Estimates for ideal, clean interfaces

cubic ScSb(100) grown on tetragonal TiAl3(112) / surrogate r2SCAN+rVV10 / work of separation 1.6 J m⁻²
Cmcm ZrSi2(010) on Pmc21 AlGaN2(010) [wurtzite (10-10)] / surrogate r2SCAN+rVV10 (remark: this method failed a lab check: work of separation) / work of separation 2.65 J m⁻²
cubic BP(110) grown on orthorhombic KAs(001) / surrogate r2SCAN+rVV10 / work of separation 0.5 J m⁻²
C-ended ζ-Fe2N-structured W2C(110)/Pt3Sn(111) interface / surrogate r2SCAN+rVV10 (remark: this method has passed no lab check, and failed one on pairs that react) / work of separation 2.9 J m⁻²
B2 YbIn(111) grown on cubic LiBr(100) / surrogate r2SCAN+rVV10 (remark: this method failed a lab check: work of separation) / work of separation 0.44 J m⁻²
face-centered cubic Pt(100) grown on trigonal Ge2As2Te5(0001) / surrogate r2SCAN+rVV10 (remark: this method failed a lab check: work of separation) / work of separation 2.18 J m⁻²
hexagonal Mg(0001) grown on orthorhombic ZnCl2(100) / surrogate r2SCAN+rVV10 (remark: this method failed a lab check: work of separation) / work of separation 0.67 J m⁻²
hexagonal AlB2(0001) grown on cubic ZrB12(111) / surrogate r2SCAN+rVV10 / work of separation 4.84 J m⁻²
I-42m Cu2HgSiTe4(110) on R-3m RbDyS2(10-14) / surrogate r2SCAN+rVV10 / work of separation 0.52 J m⁻²
cubic YSb(100) grown on hexagonal MoSe2(0001) / surrogate r2SCAN+rVV10 (remark: this method failed a lab check: work of separation) / work of separation 0.34 J m⁻²
hexagonal WC(10-11) grown on rhombohedral ZnTiO3(10-14) / surrogate r2SCAN+rVV10 (remark: this method failed a lab check: work of separation) / work of separation 2.35 J m⁻²
body-centered cubic Ta(110) grown on hexagonal ScTe(10-10) / surrogate r2SCAN+rVV10 / work of separation 1.45 J m⁻²
orthorhombic perovskite-structured NaTaO3(001)/Pb(111) interface / surrogate r2SCAN+rVV10 (remark: this method failed a lab check: a work of adhesion's change between two substrates) / work of separation 0.37 J m⁻²
trigonal Sm2O2S(01-11) grown on orthorhombic MoO3(100) / surrogate r2SCAN+rVV10 / work of separation 0.82 J m⁻²
cubic ScB12(110) grown on rhombohedral RbDyO2(10-14) / surrogate r2SCAN+rVV10 (remark: this method failed a lab check: work of separation) / work of separation 1.73 J m⁻²
cubic HfB12(111) grown on hexagonal BN(0001) / surrogate r2SCAN+rVV10 (remark: this method failed a lab check: work of separation) / work of separation 0.38 J m⁻²